KNbTeO₆ [P4₁] / ML-r2SCAN meta-GGA / hole effective mass: 4.6 mₑ